Predictions of a model fitted to DFT for materials that may not exist (not first-principles results).

Mg3Se4 in Imma, at 300 K by ML-r²SCAN -> phonon thermal conductivity of the isotopically pure crystal 3.5 W/mK
Na4Gd3Ti3O12Br in P-43n by ML-HSE06 -> predicted electronic band gap 5.47 eV
Ba0.5Pb0.5TiO3/Ba0.5Pb0.5Hf0.25Ti0.75O3 heterostructure on a (001) LaGaO3 substrate by an ML model of a dielectric-dependent hybrid with spin–orbit coupling (remark: this method failed a lab check) -> conduction-band edge of Ba0.5Pb0.5Hf0.25Ti0.75O3 above that of Ba0.5Pb0.5TiO3 -0.05 eV
amorphous Al69Si31 oxynitride with 41% N by ML-r²SCAN+rVV10 (remark: a learned potential made the glass) -> Young's modulus of elasticity 182 GPa
a-S-Zr (22 at.% Zr, balance S) by ML-r²SCAN (remark: a learned potential made the glass) -> εs 12.3
(91-1) pseudo-hollandite Cr5TlS8 surface by ML-r²SCAN -> γ_surf 0.66 J/m²
W-B-Ta metallic glass (18 at.% B and 4 at.% Ta, balance W) by ML-r²SCAN (remark: a learned potential made the glass; the modulus is about 15% above a fully relaxed glass's) -> Young's modulus of elasticity 253 GPa
Ga13Sb8P5 in I-4, no. 82 by ML-r²SCAN -> shear modulus 40.8 GPa